Estimated by a model fitted to DFT

At the estimated HSE06 level, Bi at a C site next to Sb in place of one Si atom in 4H-SiC shows a pair binding energy for a Fermi level at the conduction band's bottom of 0.58 eV.

At the surrogate HSE06 level, interstitial Ga beside a missing N atom in wurtzite GaN shows a stabilization energy of the pair in v_N(+1) + Ga_i(+1) → v_N–Ga_i(+2) of 2.1 eV.